Estimated by a model fitted to DFT

SrMg(100) (Pm-3m) on a BaHCl(001) (P4/nmm) substrate by estimated r²SCAN+rVV10 (remark: this method failed a lab check: work of separation) → ideal work of separation (W_sep) 0.36 J/m2
Nb3Si(100) (P42/n) on a Nb3Te(100) (Pm-3n) substrate by estimated r²SCAN+rVV10 → ideal work of separation (W_sep) 4.63 J/m2
R-3 CaMgC2O6(10-14) on C2/m AlNbO4(20-1) by estimated r²SCAN+rVV10 → ideal work of separation (W_sep) 0.67 J/m2
Ta5N6(0001) (P63/mcm) on an YCo5(0001) (P6/mmm) substrate by estimated r²SCAN+rVV10 → ideal work of separation (W_sep) 4.21 J/m2
VTc(110) (Pm-3m) on an AgScO2(01-12) (R-3m) substrate by estimated r²SCAN+rVV10 (remark: this method failed a lab check: work of separation) → ideal work of separation (W_sep) 2.41 J/m2
Er2O2Se(0001) (P-3m1) on a SrUO4(01-12) (R-3m) substrate by estimated r²SCAN+rVV10 → ideal work of separation (W_sep) 1.77 J/m2
CoSi(100) (P213) on a V3S(110) (I-42m) substrate by estimated r²SCAN+rVV10 → ideal work of separation (W_sep) 3.56 J/m2
Hf3Ge(110) (P42/n) on a LaGaO3(100) (Pnma) substrate by estimated r²SCAN+rVV10 (remark: this method failed a lab check: work of separation) → ideal work of separation (W_sep) 3.07 J/m2
SmRh(110) (Pm-3m) on a TiO2(100) (P42/mnm) substrate by estimated r²SCAN+rVV10 (remark: this method failed a lab check: work of separation) → ideal work of separation (W_sep) 1.78 J/m2
F-43m BN(110) on P3121 GeO2(10-10) by estimated r²SCAN+rVV10 → ideal work of separation (W_sep) 1.73 J/m2
Pm-3m ZrRh3(110) on Cmc21 BaMgF4(010) by estimated r²SCAN+rVV10 (remark: this method failed a lab check: work of separation) → ideal work of separation (W_sep) 1.14 J/m2
NbPd3(101) (I4/mmm) on a CaO2H2(0001) (P-3m1) substrate by estimated r²SCAN+rVV10 (remark: this method failed a lab check: work of separation) → ideal work of separation (W_sep) 1.22 J/m2